Machine-learning estimates, not calculations

| Formula | Symmetry | Case | Theory | Binding energy (positive if they attract) (Ti_Hf(0) + H_i(+1) → Ti_Hf–H_i(+1)) [eV] |
|---|---|---|---|---|
| o-HfO₂ | Pca2₁, orthorhombic | Ti_Hf-Hᵢ pair | ML-estimated HSE | 0.21 |